Properties predicted by machine learning (not calculations).

Compound & Space group & Method & Mass density [g cm⁻³] \\
\hline
Ti4LaBa3O12 & Pmmm & ML-DFT-r2SCAN & 6.1 \\